ML-r²SCAN predicts that Tm3WO6(PrO3) in P63 has a maximum energy harvesting figure of merit of 2.08 GPa.
ML-r²SCAN gives orthorhombic Mg2Ta2Al6B6Mo in Imm2 an elastic anisotropy (universal index) of 0.30.
ML-r²SCAN gives orthorhombic Ru6TaBa5 in Immm a Debye temperature (ΘD) of 161 K.
ML-r2SCAN+rVV10 with HSE06 band edges gives Al on the Zn site (AlZn) in cubic ZnCd7Te8 in F-43m (at the allowed chemical potentials that minimize its formation energy) (remark: further charges may be stable) a defect formation energy at the valence band maximum (q = +1) of -0.92 eV.